Machine-learning estimates for known or invented materials (not calculations):

Q: What does ML-HSE give for the (100) surface of Ga2InAsTe3 [Cm] (from the bulk band edges)?
A: The electron affinity χ is 4.43 eV.

Task: estimate the ML-HSE result for the (112) surface of tetragonal Hf15Mg16N32Ti [P-4m2] (from the bulk band edges).
Answer: electron affinity χ 2.76 eV

Task: estimate the ML-r²SCAN result for the (10-10) surface of rhombohedral strontium hexafluorogermanate [R-3m] (from the bulk band edges).
Answer: electron affinity χ 2.92 eV

Task: estimate the ML-HSE result for the (1-11) surface of Sr(HSeO3)2 [P-1] (from the bulk band edges).
Answer: electron affinity χ 1.73 eV

Q: What does ML-r2SCAN+rVV10 give for the (110) surface of tetragonal Fe2S2Te [I41md] (from the bulk band edges)?
A: The electron affinity χ is 4.57 eV.

Task: estimate the ML-r2SCAN+U result for the (10-12) surface of trigonal palladium metaarsenate [P-31m] (from the bulk band edges).
Answer: electron affinity χ 5.93 eV

Task: estimate the ML-r²SCAN result for the (001) surface of danburite (B2CaO8Si2) (from the bulk band edges).
Answer: electron affinity χ 1.46 eV

Task: estimate the ML-r²SCAN result for the (010) surface of orthorhombic Gd3InS6 [Pnnm] (from the bulk band edges).
Answer: electron affinity χ 4.33 eV

Task: estimate the ML-HSE result for the (111) surface of monoclinic Au2LuO4 [C2/c] (from the bulk band edges).
Answer: electron affinity χ 4.46 eV

Q: What does ML-r²SCAN give for the (331) surface of fluorite calcium fluoride (from the bulk band edges)?
A: The electron affinity χ is -0.19 eV.

Task: estimate the ML-HSE result for the (10-12) surface of trigonal HfO8SrV2 [P-3m1] (from the bulk band edges).
Answer: electron affinity χ 3.94 eV

Task: estimate the ML-HSE result for the (11-20) surface of hexagonal AsGd3KS7 [P63] (from the bulk band edges).
Answer: electron affinity χ 2.81 eV

Q: What does ML-HSE give for the (0001) surface of hexagonal AsBO3Sr3 [P63/mmc] (from the bulk band edges)?
A: The electron affinity χ is 2.88 eV.

Q: What does ML-r2SCAN+U give for the (121) surface of SmAlO3 [Pnma] (from the bulk band edges) (remark: 4f levels left out)?
A: The electron affinity χ is 1.72 eV.

Task: estimate the ML-r²SCAN result for the (001) surface of Sr2ZnTeO6 [C2/m] (from the bulk band edges).
Answer: electron affinity χ 2.81 eV

Task: estimate the ML-r²SCAN result for the (10-1) surface of NaAgAu2Ti2O6 [C2] (from the bulk band edges).
Answer: electron affinity χ 3.77 eV

Task: estimate the ML-HSE result for the (10-14) surface of La2CrAlO6 [R-3] (from the bulk band edges).
Answer: electron affinity χ 1.99 eV

Task: estimate the ML-HSE result for the (010) surface of orthorhombic chromium pentafluoride [Pbcm] (from the bulk band edges).
Answer: electron affinity χ 7.78 eV

Q: What does ML-r²SCAN give for the (10-11) surface of hexagonal antimony trihydride [P63/mmc] (from the bulk band edges)?
A: The electron affinity χ is 2.74 eV.

Q: What does ML-HSE give for the (101) surface of monoclinic GeMgO8P2 [C2/m] (from the bulk band edges)?
A: The electron affinity χ is 3.52 eV.

Task: estimate the ML-HSE result for the (110) surface of monoclinic MoN3Y [C2/c] (from the bulk band edges).
Answer: electron affinity χ 3.42 eV

Q: What does ML-HSE give for the (010) surface of triclinic cadmium metasilicate [P-1] (from the bulk band edges)?
A: The electron affinity χ is 3.68 eV.

Task: estimate the ML-r²SCAN result for the (10-10) surface of hexagonal titanium pyrophosphate [P63/m] (from the bulk band edges).
Answer: electron affinity χ 6.67 eV

Task: estimate the ML-HSE result for the (100) surface of tetragonal Li2O7V2Zn [P-421m] (from the bulk band edges).
Answer: electron affinity χ 3.05 eV

Task: estimate the ML-HSE result for the (100) surface of triclinic As4Ge2MgZn [P1] (from the bulk band edges).
Answer: electron affinity χ 4.03 eV

Task: estimate the ML-r²SCAN result for the (13-1) surface of K2Rb2NaLiGa2As4 [C2] (from the bulk band edges).
Answer: electron affinity χ 1.88 eV

Q: What does ML-HSE give for the (110) surface of orthorhombic B3H12N3 [Pbcm] (from the bulk band edges)?
A: The electron affinity χ is 0.58 eV.

Q: What does ML-HSE give for the (010) surface of triclinic C9H8CuN4O3 [P-1] (from the bulk band edges)?
A: The electron affinity χ is 3.16 eV.

Q: What does ML-r2SCAN+rVV10 give for the (010) surface of monoclinic barium diselenide [C2/m] (from the bulk band edges)?
A: The electron affinity χ is 3.45 eV.

Task: estimate the ML-r²SCAN result for the (0001) surface of rhombohedral O8Sr3Ta2 [R-3m] (from the bulk band edges).
Answer: electron affinity χ -0.45 eV

Task: estimate the ML-r²SCAN result for the (100) surface of monoclinic F7KOPbTe [C2/c] (from the bulk band edges).
Answer: electron affinity χ 2.46 eV

Q: What does ML-r²SCAN give for the (110) surface of tetragonal As2MgSn [I-42d] (from the bulk band edges)?
A: The electron affinity χ is 4.33 eV.